Output of a DFT surrogate for possibly hypothetical materials (not first-principles results)

- Cr2Ni3Sn2 in #160: ML-r²SCAN Young's modulus 135 GPa
- AuPSe4 in #2: ML-r2SCAN+rVV10 and r2SCAN electron polaron mass 0.71 m_e
- MnO6SnSr2 in #123: ML-r2SCAN+U electron mass (along c) 0.75 m_e
- InLaMgTe3 in #63: ML-r2SCAN+rVV10 and r2SCAN total infrared intensity 1441 km/mol
- Co3Si2Th in #191: ML-r²SCAN daylight through a 10 nm film 27.5 %
- Br29Hf6Li4Rb3Si3 in #15: ML-r2SCAN+rVV10 shifted to the HSE06 gap birefringence at long wavelengths 0.064
- Ba3GeO(010) [Pnma] covered by TmMg(100) [Pm-3m]: ML-r2SCAN+rVV10 shortest distance across 2.13 Å
- Zn3(SeO3)2I2 in C2: ML-HSE06 predicted band gap with spin-orbit coupling 4.42 eV
- TiWO5 in P212121: ML-r2SCAN+rVV10 electron density of states mass 2.19 m_e
- Fe4Ga3La2Ni in #129: ML-r²SCAN elastic constant (C11) 134 GPa
- AlIrV2 in #65: ML-r²SCAN wavelength (dip in reflectance) 504 nm
- Cs3RbCu2As2 in C2/m: ML-r2SCAN+rVV10 Young's modulus 20.2 GPa
- CGa3 in #71: ML-r²SCAN states at Fermi level 0.214 per eV per atom
- CaEuK2P2 in #216: ML-r2SCAN+SOC valence spin splitting 2.37 meV
- Sr2SbInO6 in P21/c, at 300 K: ML-r²SCAN isochoric heat capacity 2.50 MJ/(m³ K)
- La3SbTe2 in #166: ML-r2SCAN+rVV10 volume 34.4 Å³/atom